LiNiAcF6 (P312) by ML-HSE06 hybrid DFT → reflectance in the transparent region below the gap 0.039
Sr3ZnTa2O9 (P-3m1) by ML-r2SCAN meta-GGA → strongest IR peak position 246 cm^-1
Cu(111)–antifluorite-type Li2O(110) interface by ML-r2SCAN+rVV10 → interface distance d_int 2.2 Å
NiCu6Zn12 (R-3) by ML-r2SCAN meta-GGA → Fermi-surface rms average of vF 9 ×10⁵ m/s
TaVO5 (P21/m) by ML-r2SCAN+U → Young's modulus E 108 GPa
CsAs3S2 (P-3m1), at 300 K by ML-r2SCAN+rVV10 → lattice heat conductivity 0.8 W m⁻¹ K⁻¹
PdRhTeO6 (P-31c) by ML-r2SCAN meta-GGA → Fermi-surface rms average of vF 1.7 ×10⁵ m/s
ScIn3N4 (P63mc) by ML-PBE0 → magnetic moment 0.00 Bohr magnetons per atom
Ir8TcSb2 (C2/m) by ML-r2SCAN meta-GGA → ε2 at 0.75 eV excluding the intraband (Drude) term 75
Ir2PdB (Imm2) by ML-r2SCAN meta-GGA → total solar absorptance of an opaque surface 32 %
GaPt2 (Fd-3m) by ML-r2SCAN meta-GGA → intensity reflection coefficient at 633 nm 60 %
CsLiSnS2 (C2/m) by ML-r2SCAN+rVV10 → ΔE(VB1–VB2) 0.31 eV